Estimated by a model fitted to DFT

ML-HSE06 gives K at an interstitial site next to a single Si vacancy in 3C-SiC a binding energy (positive if they attract) (Fermi level at the valence band's top) of 1.02 eV.